Neural-network predictions (not calculations):

ML-DFT-r2SCAN run on Ba1 O6 Pa1 Ta1 [P312, No. 149], temperature: 300 finished: Tr(κL)/3 of the isotopically pure material at 300 K (BTE, r2SCAN functional) = 2.95 W/(m K)
ML-DFT-r2SCAN run on Nb2 O8 Si1 Sr1 [P-3, No. 147], for T = 300 K finished: κ_lat without phonon-isotope scattering = 1.73 W/(m K)
ML-DFT-r2SCAN run on Ba2CuF7 [C2/c] finished: Tr(κL)/3 of the isotopically pure material at 300 K (BTE, r2SCAN functional) = 1.02 W/(m K)
ML-r²SCAN+rVV10 run on Mo3 S8 W1 [P-6m2, No. 187] finished: Tr(κL)/3 of the isotopically pure material at 300 K (BTE, r2SCAN functional) = 109 W/(m K)